Pt8 Rh1 V2 (space group C2/m); ML-r²SCAN; ħω_p (max): 3.39 eV
Mo7 Ta1 (space group Immm); ML-r²SCAN; ħω_p (max): 7.33 eV